compound	space group	case	functional	remark	result
orthorhombic CsLiCeO3	Cmcm	-	ML-r2SCAN0	-	high-frequency relative permittivity 3.39
In0.1875Al0.6875Ga0.125As/GaAs0.8125P0.1875 on In0.6Ga0.4As(001)	-	-	ML-HSE06 with spin–orbit coupling	this method failed a lab check	Ec(GaAs0.8125P0.1875) - Ec(In0.1875Al0.6875Ga0.125As) -0.45 eV
amorphous Ni77Nb23	-	-	ML-r²SCAN	a learned potential made the glass	ρ 9.05 g cm⁻³
orthorhombic Ca2ZrS4	Cmmm	(010) slab, from the bulk band edges	ML-r²SCAN	-	VBM depth below vacuum 6.01 eV
Cu0.43P0.24Co0.2Ta0.13 metallic glass	-	-	ML-r²SCAN	a learned potential made the glass	formation energy per atom -0.18 eV atom⁻¹
SrZrO3(110) (Pm-3m)/Ag2O(110) (Pn-3m) interface	-	-	ML-r2SCAN+rVV10	this method failed a lab check	ideal work of separation 1.48 J/m^2
orthorhombic BaRhSi2	Cmcm	-	ML-r²SCAN	-	free-carrier plasma frequency 4.14 eV
a-Te0.64Ge0.21P0.1S0.05	-	-	ML-r2SCAN+rVV10	a learned potential made the glass	Young's modulus (Y) 20.8 GPa
orthorhombic CaSnGe6O8	Immm	-	ML-r2SCAN+rVV10	-	E_f -1.50 eV atom⁻¹
triclinic KNpH2Cl8	P-1	-	ML-HSE	-	estimated energy gap 2.65 eV
NiRu4P3	P63mc	Ru and P on each other's sites, charge: 0	ML-r²SCAN	-	close anti-site pair energy 3.10 eV
monolayer WSi2N4 on Td-WTe2	-	-	ML-r2SCAN+rVV10	-	unrelaxed work of adhesion 0.27 J/m^2
hexagonal Hf4TlC3	P6_3/mmc	-	ML-r²SCAN	-	estimated energy gap 0.00 eV
Cu0.76Si0.12B0.12 metallic glass	-	-	ML-r²SCAN	a learned potential made the glass	formation energy per atom 0.05 eV atom⁻¹
LiCl(100) (Fm-3m)/MgGeAs2(001) (I-42d) heterointerface	-	-	ML-r2SCAN+rVV10 with HSE06 band edges	-	Ev(LiCl) - Ev(MgGeAs2) -3.74 eV
bilayer CrAg2Se4	-	-	ML-r2SCAN+rVV10	this method failed a lab check	W_sep 0.347 J/m^2
AcH2(111) (Fm-3m)/Ca3SnO(110) (Pm-3m) stack	-	-	ML-r2SCAN+rVV10 with HSE06 band edges	this method failed a lab check	n-type barrier height 0.42 eV
a-As0.48Si0.37Te0.15	-	-	ML-r2SCAN+rVV10	a learned potential made the glass	formation energy per atom 0.06 eV atom⁻¹
monoclinic KTiTlP3I3O18	C2/c	-	ML-r²SCAN	-	effective hole mass 6.1 mₑ
monoclinic Nb2Fe5MoIr2O19	C2/m	neutral oxygen vacancy, O-rich	ML-r²SCAN	-	formation energy E_f 3.02 eV
Ca14Hf3Co12B16	I41/acd	-	ML-r²SCAN	-	free-carrier plasma frequency 1.44 eV
tetragonal MoRh3Zn2	P4/mmm	(110) slab	ML-r²SCAN	-	specific surface energy 2.12 J/m^2
ytterbium ruthenate pyrochlore	-	-	ML-PBEsol+U	without LO-TO splitting	highest-frequency Γ mode without LO–TO splitting 703 cm-1
monoclinic Ag2In2SeS3	C2	zinc-for-indium substitution	ML-r2SCAN+rVV10 with HSE06 band edges	further charges may be stable	acceptor level (0/−1) above Ev 0.07 eV
trigonal Ba6Sr4U5O25	P3_1	-	ML-HSE	-	high-frequency relative permittivity 3.71
C9H18N2O3S	P-1	-	ML-r²SCAN	-	isotopically pure average lattice thermal conductivity at 300 K (r2SCAN, BTE) 1.42 W/m-K
monoclinic FrInBi2	C2/c	(001) slab	ML-r2SCAN+rVV10	-	work function φ 3.17 eV
rhombohedral AcGe3	R-3m	(0001) slab	ML-r²SCAN	-	specific surface energy 0.52 J/m^2
Ir with O in solid solution (900 K)	-	-	ML-r²SCAN	-	segregation free energy at grain boundaries (ΔF_seg) -1.33 eV
a-In0.48Ge0.3Al0.19Sr0.03Ox	-	-	ML-r2SCAN+rVV10	a learned potential made the glass	Young's modulus (Y) 100 GPa
La3HgAlO7	P63	at 300 K	ML-r²SCAN	-	phonon thermal conductivity of the isotopically pure crystal 2.19 W/m-K
SrMnSi2O6	C2/c	-	ML-HSE	-	estimated energy gap 4.61 eV